Estimates for ideal, clean interfaces

Compound; Functional; Remark; Result
LaCu2(10-10) with a TiW(111) [bcc (111)] overlayer; ML-predicted r2SCAN+rVV10; -; work of separation (WoS) 4.18 J/m2
Ta(110) on a ScPO4(100) substrate; ML-predicted r2SCAN+rVV10; this method failed a lab check: a work of adhesion's change between two substrates; interfacial cleavage energy 1.17 J/m2
P2/c InTaO4(110) on I-42m Zr3GeO8(001); ML-predicted r2SCAN+rVV10; -; work of separation (WoS) 1.39 J/m2
ScAlN2(110) [wurtzite (10-10)] with a Co2MnGe(110) overlayer; ML-predicted r2SCAN+rVV10; this method failed a lab check: work of separation; work of separation (WoS) 2.24 J/m2
LaZn(100) with a V6Si5(010) overlayer; ML-predicted r2SCAN+rVV10; -; work of separation (WoS) 3.18 J/m2
AgBr(100) with a ScPt(110) overlayer; ML-predicted r2SCAN+rVV10; this method failed a lab check: work of separation; work of separation (WoS) 1.4 J/m2
AgAlO2(11-20) with a BaPd(111) overlayer; ML-predicted r2SCAN+rVV10; this method failed a lab check: work of separation; work of separation (WoS) 1.4 J/m2
P63/mmc Co(10-11) on Pm-3m ThRh3(100); ML-predicted r2SCAN+rVV10; -; work of separation (WoS) 4.18 J/m2
Cu2HgSiS4(110) with a Cu3PSe4(110) overlayer; ML-predicted r2SCAN+rVV10; -; work of separation (WoS) 0.74 J/m2
ZrIr3(100) with a HoMg(110) overlayer; ML-predicted r2SCAN+rVV10; -; work of separation (WoS) 4.42 J/m2
MgAl2Se4(0001) with a PaIr3(111) overlayer; ML-predicted r2SCAN+rVV10; this method failed a lab check: work of separation; work of separation (WoS) 0.85 J/m2
Mo(100) with a MgPd(110) overlayer; ML-predicted r2SCAN+rVV10; -; work of separation (WoS) 3.11 J/m2
SrPd5(11-21) with a TiSi(210) overlayer; ML-predicted r2SCAN+rVV10; -; work of separation (WoS) 3.13 J/m2
BaPd(010) with a cubic La(111) overlayer; ML-predicted r2SCAN+rVV10; -; work of separation (WoS) 1.13 J/m2
K2PtS2(011) with an Ag3Sn(100) overlayer; ML-predicted r2SCAN+rVV10; this method failed a lab check: work of separation; work of separation (WoS) 0.54 J/m2
La(111) on a KBr(110) substrate; ML-predicted r2SCAN+rVV10; this method failed a lab check: a work of adhesion's change between two substrates; interfacial cleavage energy 0.54 J/m2
SrSiO3(10-1) with a Nb3Te(111) overlayer; ML-predicted r2SCAN+rVV10; this method failed a lab check: work of separation; work of separation (WoS) 1.06 J/m2
Ir(111) with a Cu3Ge(100) overlayer; ML-predicted r2SCAN+rVV10; -; work of separation (WoS) 4.5 J/m2
K2SnCl6(110) with a Ru(0001) overlayer; ML-predicted r2SCAN+rVV10; this method failed a lab check: work of separation; work of separation (WoS) 0.81 J/m2
R-3m PtTe(0001) on C2/m Ca3V2O8(100); ML-predicted r2SCAN+rVV10; this method failed a lab check: work of separation; work of separation (WoS) 0.4 J/m2
ScSi(010) with an Au(100) overlayer; ML-predicted r2SCAN+rVV10; -; work of separation (WoS) 2.76 J/m2
Pm-3m YAg(100) on Aea2 Si2CN4(100); ML-predicted r2SCAN+rVV10; this method failed a lab check: work of separation; work of separation (WoS) 2.32 J/m2
PdAs2(111) with an YNi2(111) overlayer; ML-predicted r2SCAN+rVV10; -; work of separation (WoS) 3.91 J/m2
Pbcn V2C(111) on P-62m Pt2Ge(10-11); ML-predicted r2SCAN+rVV10; -; work of separation (WoS) 4.33 J/m2
MgO(100) with an AgCoO2(10-10) overlayer; ML-predicted r2SCAN+rVV10; -; work of separation (WoS) 0.87 J/m2
NaTmS2(0001) with a BAs(111)A overlayer; ML-predicted r2SCAN+rVV10; -; work of separation (WoS) 0.42 J/m2
MnO2(100) with a cubic SrZrO3(100) overlayer; ML-predicted r2SCAN+rVV10; -; work of separation (WoS) 1.39 J/m2
CaO(100) with a RuS2(100) overlayer; ML-predicted r2SCAN+rVV10; -; work of separation (WoS) 0.53 J/m2
Cmcm ScGe(111) on P63/mmc C(0001); ML-predicted r2SCAN+rVV10; -; work of separation (WoS) 0.31 J/m2
Pt3Si(10-1) with a SrPd2(110) overlayer; ML-predicted r2SCAN+rVV10; -; work of separation (WoS) 3.28 J/m2
OsP2(010) with a LaAsTe(001) overlayer; ML-predicted r2SCAN+rVV10; -; work of separation (WoS) 1.12 J/m2
TiO2(100) (P42/mnm) with a V3B4(001) overlayer; ML-predicted r2SCAN+rVV10; this method failed a lab check: work of separation; work of separation (WoS) 2.41 J/m2